Surrogate-model predictions

zinc-blende SiC, single F interstitial directly beside B substituting for Si; estimated HSE06; energy released by the reaction B_Si(0) + F_i(+1) → B_Si–F_i(+1): 1.69 eV
baddeleyite-type HfO2, Ag_Hf-Mg_Hf pair; estimated HSE06; neutral binding energy: 0.99 eV
Al2O3 [R-3c], migration of interstitial carbon, corundum, charge +2; ML-HSE06; hopping barrier for long-range diffusion: 2.6 eV
silicon, interstitial Cu next to interstitial Na; ML-estimated HSE06 (remark: shallow levels aren't counted); transition level above valence band (+1/0): 0.95 eV
wurtzite AlN, C on Al's site next to Na on Al's site; ML-predicted HSE06; charge-conserving binding energy for C_Al(+1) + Na_Al(-1) → C_Al–Na_Al(0): 1.7 eV